Estimated by a model fitted to DFT

{"formula": "HfO2", "sg": "Pca21", "case": "Ti on Hf's site next to interstitial K", "xc": "ML-estimated HSE06", "remark": "shallow levels aren't counted", "transition level below conduction band (+1/0) [eV]": 2.62}
{"formula": "w-AlN", "case": "H–P complex (Hᵢ–P_N)", "xc": "surrogate HSE06", "remark": "shallow levels aren't counted", "transition level below conduction band (+1/-1) [eV]": 2.19}